Within ML-r2SCAN meta-GGA, Ge$_{3}$Zr$_{2}$O(PO$_{4}$)$_{6}$ (P$\bar{3}$1c) (T = 300 K) is found to have a 90% quantile of the κ$_{L}$-weighted phonon frequency distribution of 220 cm⁻¹.

AgFeCr4S8 (F-43m) (at 300 K) was studied in ML-r2SCAN meta-GGA, where its 90% quantile of the κ$_{L}$-weighted phonon frequency distribution equals 134 cm⁻¹.